Estimated by a model fitted to DFT

We ran estimated HSE06 on a Ca–Fe defect pair (Ca_Al–Fe_Al) in wurtzite aluminium nitride and found that its binding energy E_b ((Ca_Al–Fe_Al)[1+] formed from Ca_Al[1+] + Fe_Al[0], positive = bound) is 0.44 eV.
When an In–Nb defect pair (In_Sr–Nb_Sr) in tetragonal strontium titanium oxide is calculated with ML-predicted HSE06, the binding energy E_b ((In_Sr–Nb_Sr)[2+] formed from In_Sr[1+] + Nb_Sr[1+], positive = bound) is 0 eV.